# Values estimated by a neural network for materials that may not exist

## La3Ni2Rh2P4 (P63/mmc)
ML-r²SCAN results
reflectivity at the bottom of the spectral dip: 37.0 %

## Zr5Sc6Nb3In2N5 (Cm)
ML-r²SCAN results
reflectivity at the bottom of the spectral dip: 46.4 %

## Cu2 Mg6 Y1 (R-3m)
ML-r²SCAN results
reflectivity at the bottom of the spectral dip: 63.8 %

## Bi1 Mg2 Pd5 (C2/c)
ML-r²SCAN results
reflectivity at the bottom of the spectral dip: 52.3 %

## Ir1 P4 (P2_1/c)
ML-r²SCAN results
reflectivity at the bottom of the spectral dip: 32.0 %

## Al2 Ca1 Cu2 Mg1 (P-3m1)
ML-r²SCAN results
reflectivity at the bottom of the spectral dip: 52.9 %

## CaAl2Pt19Pb2 (P6/mmm)
ML-r²SCAN results
reflectivity at the bottom of the spectral dip: 58.1 %

## Ta1 Zn1 (Cmme)
ML-r²SCAN results
reflectivity at the bottom of the spectral dip: 49.0 %

## C1 Cl1 Zr2 (R-3m)
ML-r²SCAN results
reflectivity at the bottom of the spectral dip: 29.5 %

## Al1 Pt1 Sn2 Sr1 (I4/m)
ML-r²SCAN results
reflectivity at the bottom of the spectral dip: 49.8 %

## TiPd6Au (P4/mmm)
ML-r²SCAN results
reflectivity at the bottom of the spectral dip: 62.0 %

## Ir1 O8 Ru3 (Immm)
ML-r²SCAN results
reflectivity at the bottom of the spectral dip: 17.7 %